| compound | symmetry | functional | result |
|---|---|---|---|
| trigonal Y2N | P-3m1, No. 164 | ML-DFT-r2SCAN | C_abs/V of a small sphere in water (700–1350 nm) 10.0 μm²/μm³ |
| cubic GaN (110) on tetragonal Zr3Ge (110) | - | ML-r²SCAN+rVV10 | shortest interatomic distance across the interface 2.11 Å |
| monoclinic Al2ZnPd8 | C2/m, No. 12 | ML-DFT-r2SCAN | imaginary part of the interband dielectric function at 1 eV 31.8 |
| rhombohedral HgMgSeS | R3m, No. 160 | ML-DFT-r2SCAN | modulus of elasticity 42.7 GPa |
| monoclinic Li2CN2 | C2/m, No. 12 | ML-DFT-r2SCAN | frequency of the strongest IR mode 2132 cm-1 |
| EuRhSn4 | Cmcm | ML-DFT-r2SCAN | mass per unit volume 8.24 g cm⁻³ |
| tetragonal SnPd12Mg3 | P4/mmm, No. 123 | ML-DFT-r2SCAN | localized surface plasmon resonance quality factor −ε1/ε2 at 633 nm 0.30 |
| monoclinic Ga4Pd2Ir3 | C2/m, No. 12 | ML-DFT-r2SCAN | average sound velocity 2.46 km/s |
| NbAs | Pnma | ML-DFT-r2SCAN | total solar absorptance of an opaque surface 46.5 % |
| tetragonal MgGaCu2Ni2Hf2 | P-4m2, No. 115 | ML-DFT-r2SCAN | Re(ε) at 633 nm -0.1 |
| Ir5Sn3 | P63/mcm | ML-DFT-r2SCAN | interband ε2 averaged over 800–2500 nm 34.3 |
| orthorhombic Ta3HfB4 | Pmm2, No. 25 | ML-DFT-r2SCAN | universal anisotropy factor AU 0.127 |
| triclinic C4H10I3NZr | P-1, No. 2 | ML-DFT-r2SCAN | Debye characteristic temperature 177 K |
| Na4Zr2Si3O12 | R-3c | ML-DFT-r2SCAN | stiffness matrix element C44 55.9 GPa |
| Sc6NiMg5 | Cmmm | ML-DFT-r2SCAN | vF,rms 2.97 ×10⁵ m/s |
| orthorhombic Ir2ScBC | Cmcm, No. 63 | ML-DFT-r2SCAN | energetic preference for ferromagnetism over the lowest-lying alternative ordering 0 meV per magnetic atom |